Predictions of a model fitted to DFT for possibly hypothetical materials.

rhombohedral Ba3U2O9 [R-3, rhombohedral] by ML-r2SCAN => largest atomic magnetic moment 0.77 Bohr magnetons
orthorhombic Li3Ni10Mn2O16 [P222_1, orthorhombic] by ML-r²SCAN+U => largest atomic magnetic moment 2.97 Bohr magnetons